Machine-learning estimates, not calculations

At the ML-HSE06 level, the 1NN complex of Na at an interstitial site with the Al-on-Si substitution in silicon shows a binding energy for E_F pinned at the valence band's top of 0.57 eV.
According to estimated HSE06, a nearest-neighbor pair of B substituting for C and an Au_C substitution in beta-SiC has a binding energy (attraction positive) for Au_C(+1) + B_C(0) → Au_C–B_C(+1) of 1.14 eV.